Estimates, from a fitted model

Columns: ML-estimated Young's modulus [GPa]; ML-estimated formation enthalpy [eV/atom]; ML-estimated bulk modulus B [GPa]; ML-estimated volume per atom [Å³]; ML-estimated Debye temperature θ_D [K]
Ta2SnC, 222, -0.45, 205, 15.37, 297
Sc0.8V0.2C, 289, -0.69, 179, 11.72, 742
ZnP, 123, -0.30, 80, 17.48, 380
Bi2CS, 42.1, 0.12, 37.2, 23.7, 152
NaGe8, 80, -0.02, 58, 21.5, 293
Ca2CuGe2S7, 55, -1.11, 47.5, 22.1, 296
V0.9As0.1, 212, -0.24, 173, 13.66, 459
Gd4HfFe6Si6C2, 206, -0.63, 140, 14.99, 412
Sc0.36Yb1.64Si2O7, 192, -3.50, 154, 12.31, 512
Lu4Al3B4 (P-1), 196, -0.61, 116, 15.40, 410
Ti0.36W0.64C, 513, -0.47, 358, 10.25, 631
ZrC0.864N0.096, 405, -1.14, 221, 13.15, 684
Ge0.893Nb0.057Se, 43.1, -0.31, 30.9, 23.9, 214
KCoI3O9, 44.1, -0.74, 30.3, 15.80, 239
CaNi3Ti4O12, 265, -2.71, 206, 10.07, 658
Hf0.7Nb0.3B2, 556, -1.02, 260, 9.57, 731